Q: What does ML-r2SCAN+rVV10 with HSE06 band edges give for P63/mmc CuScO2(10-10) on P63/mmc ScAl3C3(0001)?
A: The valence band step from the substrate to the film is -3.02 eV.

Task: estimate the ML-r2SCAN+rVV10 with HSE06 band edges result for the Er₂O₂Se (011̄1) (P3̄m1)/CaMg₂Sb₂ (0001) (P3̄m1) heterojunction (remark: 4f levels left out).
Answer: valence band step from the substrate to the film -1.75 eV

Task: estimate the ML-r2SCAN+rVV10 with HSE06 band edges result for the RbN₃ (100) (I4/mcm)/Y₂Ti₂O₇ (100) (Fd3̄m) heterojunction.
Answer: valence band step from the substrate to the film 0.48 eV

Task: estimate the ML-r2SCAN+rVV10 with HSE06 band edges result for the GeO₂ (101̄1) (P3₁21)/ZnS (101̄0) (P6₃mc) [4H polytype] heterojunction.
Answer: valence band step from the substrate to the film -2.43 eV

Task: estimate the ML-r2SCAN+rVV10 with HSE06 band edges result for Imma Zn2SnO4(001) [spinel (100)] on I4/mcm SrS2(100).
Answer: valence band step from the substrate to the film -2.43 eV

Task: estimate the ML-r2SCAN+rVV10 with HSE06 band edges result for Fd-3m Si(100) on Pnma SrSnO3(010).
Answer: valence band step from the substrate to the film 2.97 eV

Q: What does ML-r2SCAN+rVV10 with HSE06 band edges give for the La₂Zr₂O₇ (110) (Fd3̄m)/Bi₂O₂Se (101) (I4/mmm) heterojunction?
A: The valence band step from the substrate to the film is -1.98 eV.

Q: What does ML-r2SCAN+rVV10 with HSE06 band edges give for the RbLuSe₂ (0001) (R3̄m)/Pr₂O₂Se (0001) (P3̄m1) heterojunction (remark: 4f levels left out)?
A: The valence band step from the substrate to the film is 2.62 eV.